Estimates for ideal, clean interfaces

Pm-3m BaMoO3(110) on top of Fd-3m Bi2Ir2O7(110) | ML-estimated r2SCAN+rVV10 | separation work: 1.82 J/m²
I4/mmm MoSi2(101) on top of Cmcm YGe(010) | ML-estimated r2SCAN+rVV10 | separation work: 2.75 J/m²
I4/m Nb5Se4(110) on top of Pm-3m TbHg(100) | ML-estimated r2SCAN+rVV10 | separation work: 1.96 J/m²
C2/m Ni3Sn4(20-1) on top of R3c BiAlO3(11-20) | ML-estimated r2SCAN+rVV10 (remark: this method failed a lab check: work of separation) | separation work: 1.19 J/m²